Properties predicted by machine learning for possibly hypothetical materials.

compound  symmetry  system  functional  ionization potential [eV]
O$_7$Sn$_2$Ta$_2$(100) surface  C2/m, no. 12  from the bulk band edges  ML-r²SCAN  5.07
CaN$_2$Zr(10$\bar{1}$4) surface  R$\bar{3}$m, no. 166  from the bulk band edges  ML-r²SCAN  3.54
C8H8I2NO2Rh  P-1  (01-1) surface, from the bulk band edges  ML-r2SCAN+U  5.42
GeIn$_2$S(110) surface  I$\bar{4}$2d, no. 122  from the bulk band edges  ML-r²SCAN  5.08